Q: What does ML-r2SCAN+rVV10 give for LaSc2As3Se9 (R3m)?
A: The elastic stiffness C33 is 56 GPa.